Estimates for ideal, clean interfaces

Formula, Functional, Remark, Work of separation [J/m²]
orthorhombic Cu2MgSiSe4(110) deposited on orthorhombic Rb2PtS2(011), surrogate r²SCAN+rVV10, -, 0.46
cubic Co2FeAl(111) deposited on SiC(111)B (F-43m), surrogate r²SCAN+rVV10, this method failed a lab check: work of separation, 3.95
orthorhombic Nb2B3(010) deposited on cubic HoHg(110), surrogate r²SCAN+rVV10, -, 3.16
Pmmn Cu3Al(100) on Immm Li2PdO2(011), surrogate r²SCAN+rVV10, this method failed a lab check: work of separation, 1.08
cubic NdPt2(110) deposited on tetragonal BaWO4(001), surrogate r²SCAN+rVV10, this method failed a lab check: work of separation, 1.02
Pm-3m TmTl(100) on I-4 ZnAl2Se4(100), surrogate r²SCAN+rVV10, this method failed a lab check: work of separation, 2.02
tetragonal Nb4O5(201) deposited on hexagonal InGaO3(0001), surrogate r²SCAN+rVV10, this method failed a lab check: work of separation, 2.01
hexagonal NbGe2(10-11) deposited on tetragonal MnPt(110), surrogate r²SCAN+rVV10, -, 2.98
trigonal Ni2In3(10-10) deposited on cubic Ge(110), surrogate r²SCAN+rVV10, this method failed a lab check: work of separation, 2.06
Pm-3m FeRh(110) on Ia-3 Sc2O3(110), surrogate r²SCAN+rVV10, this method failed a lab check: work of separation, 1.53
tetragonal IrO2(101) deposited on cubic Pb(110), surrogate r²SCAN+rVV10, -, 1.84
trigonal Ta2N(10-10) deposited on orthorhombic Ti3B4(001), surrogate r²SCAN+rVV10, -, 3.65
Pmn21 WTe2(001) on Fm-3m KBr(110), surrogate r²SCAN+rVV10, this method failed a lab check: work of separation, 0.22
hexagonal Ti2GaN(0001) deposited on hexagonal YGa2(10-11), surrogate r²SCAN+rVV10, -, 3.36
P63/mmc Ti2GaN(10-11) on P42/mnm RuO2(110), surrogate r²SCAN+rVV10, -, 3.68
Pt(001) deposited on zinc blende-structured SiC(110), surrogate r²SCAN+rVV10, this method failed its lab check, 3.95
Pn-3m Cu2O(110) on R-3 Ba2BiSbO6(10-14), surrogate r²SCAN+rVV10, -, 0.95
P42/mnm MoO2(101) on Pm-3m RuAl(110), surrogate r²SCAN+rVV10, -, 2.63
orthorhombic Na2PtO2(011) deposited on rhombohedral Al2O3(01-12), surrogate r²SCAN+rVV10, -, 0.79
Fe(110) on Mo2N(101) (anti-anatase structure), surrogate r²SCAN+rVV10, "this method has passed no lab check, and failed one on pairs that react", 3.93
tetragonal BaTiO3(100) deposited on trigonal MgAl2C2(0001), surrogate r²SCAN+rVV10, -, 2.21
Fm-3m La(111) on R-3 TiNb3O6(10-11), surrogate r²SCAN+rVV10, this method failed a lab check: work of separation, 2.04
P4/mbm V3B2(100) on P-3m1 Ag2F(01-11), surrogate r²SCAN+rVV10, -, 2.98
rhombohedral Ba3Nb2O8(01-12) deposited on orthorhombic RuP2(001), surrogate r²SCAN+rVV10, -, 0.97
Pm-3m ZrIr3(111) on P6/mmm LaGa2(0001), surrogate r²SCAN+rVV10, -, 3.68
cubic Y3Al5O12(110) deposited on tetragonal AgAlS2(101), surrogate r²SCAN+rVV10, -, 1.34
cubic ScPtSb(110) deposited on orthorhombic Na2PtO2(010), surrogate r²SCAN+rVV10, -, 1.3
rhombohedral B6P(10-11) deposited on rhombohedral RbSmSe2(10-14), surrogate r²SCAN+rVV10, -, 1.16
monoclinic AlGa3N4(010) [wurtzite (11-20)] deposited on rhombohedral Fe2O3(01-12), surrogate r²SCAN+rVV10, -, 3.02
P-62m TaN(10-11) on P63/mmc V2AlC(0001), surrogate r²SCAN+rVV10, -, 4.47
Pm-3m LaZn(110) on R-3m RbHoSe2(0001), surrogate r²SCAN+rVV10, this method failed a lab check: work of separation, 0.22
cubic BAs(110) deposited on monoclinic TiS3(001), surrogate r²SCAN+rVV10, -, 1.12